Estimated by a model fitted to DFT

monoclinic HfO2 (space group P21/c), interstitial Cr next to interstitial Mn; ML-predicted HSE06; E_b (Cr(i)[0] + Mn(i)[−1] ⇌ (Cr(i)–Mn(i))[−1], energy released on pairing): 0.75 eV